AlGa3Zr3 [C2/m] | ML-r2SCAN+rVV10 | shear modulus G 77 GPa
BaBr4 [P-1] | ML-r2SCAN+rVV10 | shear modulus G 7.9 GPa